Machine-learning estimates, not calculations

When the Al vacancy next to Mn in an interstitial position (V(Al)–Mn(i)) in α-Al2O3 (space group R-3c, No. 167) is calculated with ML-predicted HSE06, the binding energy ((V(Al)–Mn(i))^2+ from V(Al)^1- + Mn(i)^3+, positive if bound) is 4.63 eV.

We ran ML-predicted HSE06 on As replacing O next to Mg replacing Hf (As(O)–Mg(Hf)) in monoclinic HfO2 (space group P21/c, No. 14) and found that its binding energy ((As(O)–Mg(Hf))^3- from As(O)^1- + Mg(Hf)^2-, positive if bound) is -0.19 eV.

We ran ML-estimated HSE06 on F in an interstitial position next to N in an interstitial position (F(i)–N(i)) in 3C-SiC (space group F-43m, No. 216) and found that its binding energy ((F(i)–N(i))^0 from F(i)^1- + N(i)^1+, positive if bound) is 1.72 eV.